Q: What does ML-r2SCAN+rVV10 give for C10H14CoN8O2 [P-1]?
A: The Debye temperature (ΘD) is 322 K.

Q: What does ML-r2SCAN+U give for PdOH [C2/m, no. 12]?
A: The Debye temperature (ΘD) is 320 K.

Q: What does ML-r2SCAN+U give for Mn₃Ga₃As₂O₁₆ [P1, no. 1]?
A: The Debye temperature (ΘD) is 580 K.

Task: estimate the ML-DFT-r2SCAN result for La₅Zr₃₀Zn₁₂Ag₁₈ [C2/m, no. 12].
Answer: Debye temperature (ΘD) 267 K

Task: estimate the ML-DFT-r2SCAN result for SmThAu₃ [P4/nmm, no. 129].
Answer: Debye temperature (ΘD) 164 K

Q: What does ML-r2SCAN+U give for AgRhF₄ [Cmcm, no. 63]?
A: The Debye temperature (ΘD) is 251 K.

Task: estimate the ML-DFT-r2SCAN result for SrRu₂GeC [Cmcm, no. 63].
Answer: Debye temperature (ΘD) 364 K

Task: estimate the ML-DFT-r2SCAN result for Sn₃ON [R3̄, no. 148].
Answer: Debye temperature (ΘD) 212 K

Q: What does ML-DFT-r2SCAN give for B₂Se₃S [C2/c, no. 15]?
A: The Debye temperature (ΘD) is 237 K.

Q: What does ML-DFT-r2SCAN give for CuLu₂S₄ [P2/m, no. 10]?
A: The Debye temperature (ΘD) is 268 K.

Q: What does ML-r2SCAN+rVV10 give for Sr₆Bi₈Pd₄Au [C2/m, no. 12]?
A: The Debye temperature (ΘD) is 165 K.

Task: estimate the ML-DFT-r2SCAN result for Gd₂SbO₅ [Cmc2₁, no. 36].
Answer: Debye temperature (ΘD) 369 K